crystal & symmetry & method & remark & result \\
\hline
Ba2Sr4Hf3O10S2 & Cmce & ML-r²SCAN & - & electronic contribution to the dielectric constant from r2SCAN 4.17 \\
Sn on InGaP2(001) & - & ML-r²SCAN & - & γ_int 0.34 J/m^2 \\
amorphous SiAlCaON (23.7 at.% Si, 8.4 at.% Al, 6.1 at.% Ca, 53.1 at.% O and 8.7 at.% N) & - & ML-r2SCAN with HSE06's shift & a learned potential made the glass; this method failed a lab check & predicted Tauc bandgap E_g 5.97 eV \\
Au3In/Ge(110) stack & - & ML-r²SCAN & - & γ_int 0.47 J/m^2 \\